Neural-network predictions for materials that may not exist (not first-principles results):

Sr4AlIn3Ge2O14 (No. 14) by ML-r2SCAN (remark: without LO-TO splitting) → top optical phonon 847 cm-1